hexagonal actinium trichloride (P63/m) was studied in ML-r²SCAN and r²SCAN+rVV10, where its refractive index equals 1.81.
monoclinic AgCd2AlSe2O2 (Cm) was studied in ML-r²SCAN and r²SCAN+rVV10, where its refractive index equals 2.43.